Surrogate-model predictions

orthorhombic ZnCl2(110) on rhombohedral KTbS2(10-11) by surrogate r2SCAN+rVV10 -> ideal work of separation 0.6 J m-2
Pbcn Mo2C(101) on P4/mcc NbTe4(110) by surrogate r2SCAN+rVV10 -> ideal work of separation 2.4 J m-2
orthorhombic Ti9Se2(100) on B2 TbZn(100) by surrogate r2SCAN+rVV10 -> ideal work of separation 3.2 J m-2
Re(0001) deposited on IrO2(101) by surrogate r2SCAN+rVV10 (remark: this method has passed no lab check, and failed one on pairs that react) -> ideal work of separation 4 J m-2
Cmcm YGe(001) on Fm-3m Ac(111) by surrogate r2SCAN+rVV10 -> ideal work of separation 1.5 J m-2
Fm-3m Co2MnAl(111) on R-3m Sr2NI(0001) by surrogate r2SCAN+rVV10 (remark: this method failed a lab check: work of separation) -> ideal work of separation 0.6 J m-2
pyrochlore Gd2Sn2O7(110) on monoclinic Cu2GeS3(010) by surrogate r2SCAN+rVV10 -> ideal work of separation 0.9 J m-2
B1 ErAs(100) on 1:2 ordered perovskite Ba3MgNb2O9(01-11) by surrogate r2SCAN+rVV10 (remark: this method failed a lab check: work of separation) -> ideal work of separation 1.8 J m-2
tetragonal Pt2Si(100) on β-DyH2(111) by surrogate r2SCAN+rVV10 -> ideal work of separation 2.6 J m-2
cubic FeNi3(111) on body-centered cubic Ta(110) by surrogate r2SCAN+rVV10 -> ideal work of separation 5.1 J m-2
cubic TiN(100) on B2 LiTl(100) by surrogate r2SCAN+rVV10 -> ideal work of separation 1.3 J m-2
Fm-3m NbN(100) on R-3 Te4O9(0001) by surrogate r2SCAN+rVV10 (remark: this method failed a lab check: work of separation) -> ideal work of separation 1.6 J m-2
rhombohedral Al2O3(11-23) on tetragonal RbAgO(110) by surrogate r2SCAN+rVV10 -> ideal work of separation 1 J m-2
orthorhombic TiSi(110) on orthorhombic Ca2Ge(001) by surrogate r2SCAN+rVV10 (remark: this method failed a lab check: work of separation) -> ideal work of separation 1.9 J m-2
orthorhombic La2TiO5(100) on cubic ZnSe(110) by surrogate r2SCAN+rVV10 -> ideal work of separation 1.4 J m-2
cubic AcH2(111) on rhombohedral RbSmO2(0001) by surrogate r2SCAN+rVV10 (remark: this method failed a lab check: work of separation) -> ideal work of separation 0.1 J m-2
hexagonal close-packed Os(10-11) on orthorhombic WP2(010) by surrogate r2SCAN+rVV10 -> ideal work of separation 3.9 J m-2
Pm-3m ScAl3(100) on Fm-3m Co2MnGa(100) by surrogate r2SCAN+rVV10 -> ideal work of separation 5.2 J m-2
I4/m Nb5Te4(110) on P63mc CdSe(11-20) by surrogate r2SCAN+rVV10 (remark: this method failed a lab check: work of separation) -> ideal work of separation 0.4 J m-2
L12 NbRh3(100) on CuAu-type NbIr(100) by surrogate r2SCAN+rVV10 -> ideal work of separation 5 J m-2
Co(0001) deposited on C49-type TiSi2(010) by surrogate r2SCAN+rVV10 (remark: this method has passed no lab check, and failed one on pairs that react) -> ideal work of separation 4.1 J m-2
cubic NiAl(110) on orthorhombic Na2S5(110) by surrogate r2SCAN+rVV10 (remark: this method failed a lab check: work of separation) -> ideal work of separation 1.2 J m-2
pyrite-type PdAs2(100) on B2 PrCd(100) by surrogate r2SCAN+rVV10 -> ideal work of separation 2.8 J m-2
pyrite-type PdSb2(111) on rhombohedral La2GeI2(0001) by surrogate r2SCAN+rVV10 (remark: this method failed a lab check: work of separation) -> ideal work of separation 0.6 J m-2